Surrogate-model predictions

We ran estimated HSE06 on Si on C's site next to a vacancy of Si in 4H-SiC in P63mc and found that its association energy for neutral pair from neutral constituents (positive means attraction) is 2.62 eV.
We ran ML-estimated HSE06 on the Sn–Cr complex (Sn_{Hf}–Cr_{i}) in monoclinic HfO2 in P21/c, no. 14 (remark: shallow levels aren't counted) and found that its ε(0/+1) − E_v is 3.69 eV.